Surrogate-model predictions

With surrogate HSE06, we obtain for As_Si–Be_i in α-quartz silicon(IV) oxide (remark: shallow levels aren't counted) a (+1/-1) thermodynamic transition level above the valence band edge of 6.44 eV. Calculations on Cl_As–Y_Ga in zincblende gallium monoarsenide with ML-predicted HSE06 (remark: shallow levels aren't counted) yield a (+2/+1) thermodynamic transition level above the valence band edge of 0.92 eV. With estimated HSE06, we obtain for Ag_Cu–V_Cu in cuprite (red copper oxide) (remark: shallow levels aren't counted) an acceptor ionization energy (0/-1) of 0.73 eV. Calculations on Be_Hf–Lu_Hf in monoclinic hafnium(IV) oxide in P21/c, no. 14 with estimated HSE06 (remark: shallow levels aren't counted) yield a (+1/0) thermodynamic transition level above the valence band edge of 0.61 eV. Calculations on Fe on Al's site next to Ga on N's site in wurtzite AlN in P63mc with surrogate HSE06 (remark: shallow levels aren't counted) yield an acceptor ionization energy (0/-1) of 3.38 eV. Calculations on Ni_B–Ta_B in cubic boron monoarsenide with ML-predicted HSE06 (remark: shallow levels aren't counted) yield a (+2/+1) thermodynamic transition level above the valence band edge of 0.1 eV. Calculations on Fe_i–Li_i in cubic diamond (carbon) with ML-estimated HSE06 (remark: shallow levels aren't counted) yield an acceptor ionization energy (0/-1) of 4.75 eV. With ML-estimated HSE06, we obtain for Cd_Zr–Fe_Si in zirconium(IV) silicate (ZrSiO4) in I41/amd, no. 141 (remark: shallow levels aren't counted) a (+1/0) thermodynamic transition level above the valence band edge of 0.49 eV. Calculations on Sb on Hf's site next to W on Hf's site in HfZrO4 in Pc (an ordered alloy) with ML-HSE06 (remark: shallow levels aren't counted) yield a (-4/-5) thermodynamic transition level above the valence band edge of 5.42 eV. With estimated HSE06, we obtain for Li_i–Mn_i in wurtzite zinc monoxide in P63mc, no. 186 (remark: shallow levels aren't counted) a (+1/0) thermodynamic transition level above the valence band edge of 2.47 eV. With ML-HSE06, we obtain for Cu_Zr–V_O in monoclinic zirconium(IV) oxide (remark: shallow levels aren't counted) a (-1/-3) thermodynamic transition level above the valence band edge of 4.5 eV. Calculations on C_O–Nb_Ga in β-gallium sesquioxide with estimated HSE06 (remark: shallow levels aren't counted) yield a (+2/+1) thermodynamic transition level above the valence band edge of 2.57 eV. With ML-HSE06, we obtain for Li_Al–V_O in α-aluminum(III) oxide in R-3c, no. 167 (remark: shallow levels aren't counted) an acceptor ionization energy (0/-1) of 4.63 eV. With ML-estimated HSE06, we obtain for Sn_Ga–Ti_Ga in wurtzite gallium mononitride in P63mc, no. 186 (remark: shallow levels aren't counted) a (+2/+1) thermodynamic transition level above the valence band edge of 2.39 eV. Calculations on Cl_O–Sc_Si in hafnon (hafnium(IV) silicate) with ML-HSE06 (remark: shallow levels aren't counted) yield a (+1/0) thermodynamic transition level above the valence band edge of 0.83 eV. Calculations on B_La–Li_i in hexagonal lanthanum sesquioxide in P-3m1, no. 164 with estimated HSE06 (remark: shallow levels aren't counted) yield a (+3/+2) thermodynamic transition level above the valence band edge of 0.34 eV. With ML-estimated HSE06, we obtain for As_B–C_i in c-boron nitride (remark: shallow levels aren't counted) a (-1/-2) thermodynamic transition level above the valence band edge of 5.4 eV. Calculations on Bi_Ge–Te_Ge in diamond-cubic germanium with surrogate HSE06 (remark: shallow levels aren't counted) yield a (+3/+1) thermodynamic transition level above the valence band edge of 0.24 eV. Calculations on B on C's site next to interstitial F in 4H-SiC in P63mc with ML-predicted HSE06 (remark: shallow levels aren't counted) yield a (+2/+1) thermodynamic transition level above the valence band edge of 0.33 eV. With surrogate HSE06, we obtain for C_Ce–Ta_Ce in fluorite ceric oxide (remark: shallow levels aren't counted) a (+3/+2) thermodynamic transition level above the valence band edge of 0.71 eV. With estimated HSE06, we obtain for Sc_Ge–Si_Ge in α-quartz germanium(IV) oxide in P3121, no. 152 (remark: shallow levels aren't counted) a (+1/0) thermodynamic transition level above the valence band edge of 0.94 eV. With surrogate HSE06, we obtain for C_Si–Se_Si in zincblende Si0.5Ge0.5 (chemically ordered alloy) (remark: shallow levels aren't counted) a (+1/0) thermodynamic transition level above the valence band edge of 0.7 eV. With estimated HSE06, we obtain for Ca_In–Li_Zn in indium gallium zinc oxide (InGaZnO4) in P2/m, no. 10 (chemically ordered alloy) (remark: shallow levels aren't counted) a (-1/-2) thermodynamic transition level above the valence band edge of 1.14 eV. Calculations on Br on O's site next to interstitial C in anatase TiO2 in I41/amd with ML-HSE06 (remark: shallow levels aren't counted) yield a (+2/+1) thermodynamic transition level above the valence band edge of 3.27 eV.